K3NdAs2S8 (C2/c) by ML-r2SCAN+rVV10 → mean vibrational frequency 187 1/cm
rhombohedral Bi10O3Sc3Te (R-3m) by ML-r2SCAN+rVV10 → lattice vibrational free energy at 1000 K -498 meV per atom
monoclinic BaBi8Cd7I8O16 (C2/m) by ML-r2SCAN shifted to the HSE06 gap → ideal solar conversion efficiency of a 0.5 micron thick PV cell without phonon-assisted absorption 3.2 %
monoclinic LaMoN3 (P2_1/m) by ML-r2SCAN shifted to the HSE06 gap → static refractive index n(0) 2.77